amorphous HfO$_2$/crystalline W$_3$Mg interface, with 2 O/nm² at the interface
functional: ML-r²SCAN
remark: a learned potential made the glass
unrelaxed work of separation: 3.21 J/m²

amorphous HfSiO$_4$/crystalline TaLaN$_2$ interface
functional: ML-r²SCAN
remark: a learned potential made the glass
unrelaxed work of separation: 1.51 J/m²

amorphous Al$_2$O$_3$/LaRh interface
functional: ML-r²SCAN
remark: a learned potential made the glass
unrelaxed work of separation: 2.33 J/m²

amorphous HfO$_2$/crystalline NbPd interface
functional: ML-r²SCAN
remark: a learned potential made the glass
unrelaxed work of separation: 2.87 J/m²

amorphous Al$_2$O$_3$/crystalline IrTc interface, with 2 O/nm² at the interface
functional: ML-r²SCAN
remark: a learned potential made the glass
unrelaxed work of separation: 1.68 J/m²

crystalline W3Ta on amorphous Al2O3
functional: ML-r²SCAN
remark: a learned potential made the glass
unrelaxed work of separation: 2.79 J/m²

amorphous HfO$_2$/crystalline Rh$_3$Pt interface, with 7 O/nm² at the interface
functional: ML-r²SCAN
remark: a learned potential made the glass
unrelaxed work of separation: 1.64 J/m²

amorphous ZrO$_2$/Pb$_3$Ta interface, with 7 O/nm² at the interface
functional: ML-r²SCAN
remark: a learned potential made the glass
unrelaxed work of separation: 2.54 J/m²